Predictions of a model fitted to DFT for known or invented materials (not calculations)

* sodium cobalt oxide (Na2CoO3) [C2/m, #12], (001) slab: ML-DFT-r2SCAN ionization potential 1.94 eV
* rubidium niobium telluride (Rb3NbTe4) [I-43m, #217], (110) slab: ML-r²SCAN+rVV10 ionization potential 4.10 eV
* Sr2MnGaO5 [Fmmm], (011) surface: ML-r²SCAN+rVV10 ionization potential 3.91 eV
* ordered Sc0.5Ga0.5N (110) [Pmc21, #26]: ML-DFT-r2SCAN ionization potential 4.68 eV